Approximate values: calculated results with some random noise added.

If approximate HSE06 is used for Sn$_{\mathrm{i}}$ diffusion in ordered crystalline InGaZnO$_4$ (q=+2) (remark: r2SCAN's barrier changed by -0.48 eV from the smaller supercell to the larger, so it may not be converged in the cell's size; In r2SCAN a form with the displaced host atom further from the guest, or the host further rearranged, lies up to 0.3 eV below the lowest compact form), the resulting migration barrier (along [0 1 0]) is 1.86 eV.
Approximate r2SCAN migration barrier (along [0 0 1]) for Li$_{\mathrm{i}}$ diffusion in rutile TiO$_2$ (q=+1) (remark: The lowest form's or the saddle's largest moves, in the smaller cell and then in HSE06, add up to over 0.8 Å, so HSE06's value is less sure): 0.27 eV.
In the case of S$_{\mathrm{i}}$ diffusion in CdTe (q=0) (remark: The final single points moved r2SCAN's barrier by +0.14 eV, so it depends on the k-points, or on which electronic state a run finds), the migration barrier (in all three dimensions) from approximate HSE06 is about 0.32 eV.
Applied to Cu migration by the interstitial mechanism in BN (P63/mmc, hexagonal, charge +1) (remark: The lowest form's or the saddle's largest moves, in the smaller cell and then in HSE06, add up to over 0.8 Å, so HSE06's value is less sure), approximate r2SCAN gives the migration barrier (within the (0 0 1) plane) as about 0.29 eV.
Checked the approximate r2SCAN migration barrier (in all three dimensions) for B$_{\mathrm{i}}$ diffusion in MgO (q=+3) and got about 2.9 eV.
The approximate HSE06 value of the migration barrier (along [0 0 1]) for Cu$_{\mathrm{i}}$ diffusion in polar orthorhombic HfO$_2$ (q=+1) is about 1.1 eV.
Approximate r2SCAN migration barrier (in all three dimensions) for Ca$_{\mathrm{i}}$ diffusion in GaSb (q=+2): 1.23 eV.
When Cu migration by the interstitial mechanism in SiGe (F-43m, ordered zinc-blende, charge +1) (remark: The lowest form's or the saddle's largest moves, in the smaller cell and then in HSE06, add up to over 0.8 Å, so HSE06's value is less sure) is treated with approximate HSE06, the migration barrier (in all three dimensions) is 0.2 eV.
For a system consisting of Ge$_{\mathrm{i}}$ diffusion in bulk 2H-MoS$_2$ (q=+2) (remark: r2SCAN's barrier changed by -0.16 eV from the smaller supercell to the larger, so it may not be converged in the cell's size), the approximate r2SCAN migration barrier (within the (0 0 1) plane) is 0.77 eV.
Here the migration barrier (in all three dimensions) for migration of the Li$_{\mathrm{Zn}}$–V$_{\mathrm{Zn}}$ pair in ZnSe (q=-3) (remark: The guest and the vacancy have formal charges of one sign, so they may repel, and be kept together only by the definition) is given by approximate HSE06 as 0.78 eV.
The migration barrier (along [0 0 1]) for migration of the Sn$_{\mathrm{Hf}}$–V$_{\mathrm{Hf}}$ pair in monoclinic HfO$_2$ (q=-4), according to approximate HSE06, is about 2.7 eV.
With approximate r2SCAN, the migration barrier (within the (0 0 1) plane) for Ga migration by the interstitial mechanism in AlN (P63mc, wurtzite, charge +3) is about 1.36 eV.
Approximate r2SCAN migration barrier (along [0 0 1]) for Cr$_{\mathrm{i}}$ diffusion in orthorhombic Si$_2$N$_2$O (q=+2, unpaired electrons: 4): about 0.64 eV.
Estimated migration barrier (in all three dimensions) for Cu migration by the interstitial mechanism in CaF2 (Fm-3m, fluorite-type, charge +1) (approximate r2SCAN): 1.8 eV.
Evaluating the migration barrier (along [0 0 1]) for Au$_{\mathrm{i}}$ diffusion in rutile SnO$_2$ (q=+1) with approximate HSE06 gives about 0.52 eV.
With exchange and correlation described by approximate HSE06, the migration barrier (along [0 0 1]) for Pd$_{\mathrm{i}}$ diffusion in polar orthorhombic HfO$_2$ (q=+2) is about 2.06 eV.
For a system consisting of Pd$_{\mathrm{i}}$ diffusion in orthorhombic Si$_2$N$_2$O (q=0), the approximate r2SCAN migration barrier (along [0 0 1]) is about 0.4 eV.
Question: For Ni$_{\mathrm{i}}$ diffusion in θ-Al$_2$O$_3$ (q=0), what is the migration barrier (along [0 1 0]) in approximate HSE06? Answer: about 0.75 eV.
